Output of a DFT surrogate for possibly hypothetical materials (not simulated directly):

formula & theory & interfacial energy [J m⁻²] \\
\hline
film of LaPt5 on SiGe(001) & ML-r2SCAN meta-GGA & -0.59 \\
film of VSi2 on InAlP2(001) & ML-r2SCAN meta-GGA & 1.49 \\